According to ML-r2SCAN+rVV10 with HSE06 band edges, InPO₄(011) on a CdP₂(100) substrate has a VBO (film − the substrate) of -2.6 eV.
According to ML-r2SCAN+rVV10 with HSE06 band edges, the TiAl(101)/PbTe(100) interface (remark: this method failed a lab check) has a Schottky barrier height for electrons of -0.3 eV.
At the ML-r2SCAN+rVV10 level, the (001) surface plane of Mn₂CuSiPt [Immm] shows a work function φ of 4.2 eV.
At the ML-r2SCAN+rVV10 level, Sn(100) bonded to Ti-terminated TiB₂(0001) (aluminium diboride type) (remark: this method failed a lab check) shows a work of interfacial separation per unit area of 3.5 J/m².
At the ML-r2SCAN+rVV10 level, Cmce Ga(100) on Imma Zn2SnO4(101) [spinel (111)] (remark: this method failed a lab check) shows an interface separation energy of 1.5 J/m².
According to ML-DFT (r2SCAN), Al₂Ge₂O₇ [Fmmm] has an optical permittivity ε_opt of 3.1.
According to ML-DFT (r2SCAN), NiBiO₂Cl [Cmcm] (remark: without LO-TO splitting) has a maximum zone-center phonon frequency (no LO-TO splitting) of 582 cm-1.
According to ML-hybrid DFT (HSE06), SrZnOTe [P3m1] has an estimated energy gap of 2.8 eV.
At the ML-DFT (r2SCAN) level, Ni₃Ga deposited on a-Al₂O₃ (remark: a learned potential made the glass; this method failed a lab check) shows an effective metal work function of 4.3 eV.
At the ML-hybrid DFT (HSE06) level, GdAlO₃ [Cm] shows an optical permittivity ε_opt of 3.8.
According to ML-DFT (r2SCAN), KIn₂TaN₄ [R3̄m] has a compression modulus of 134 GPa.
At the ML model of a dielectric-dependent hybrid+SOC level, the PbTiO₃/SrZr₀.₂₅Ge₀.₇₅O₃ heterojunction on SrHf₀.₇₅Ti₀.₂₅O₃(001) (remark: this method failed a lab check) shows a VBO (first layer − the second layer) of 1.0 eV.
At the ML-r2SCAN+rVV10 with HSE06 band edges level, the point defect Se_Hg in Hg₄CdSe₅ [I4̄] (under the most favorable growth conditions for the defect) (remark: further charges may be stable) shows a defect formation energy at mid-gap of 1.1 eV.
At the ML model of the study of a defect (r2SCAN, against HSE06's band edges) level, the point defect Coᵢ in Li₂GaAlTe₄ [I4̄] (remark: further charges may be stable) shows a ΔHf of the defect at EF = E_VBM + Eg/2 in its most favorable growth limit of 1.8 eV.
At the ML-r2SCAN+rVV10 level, amorphous C46Si31N23 at 2.506 g/cm³ (remark: a learned potential made the glass) shows a formation energy E_f of 0.0 eV per atom.
At the ML-r2SCAN+rVV10 level, the (111̄) surface plane of Al₂In₃Ag₃Te₃S₆ [Cc] shows a VBM depth below vacuum of 5.7 eV.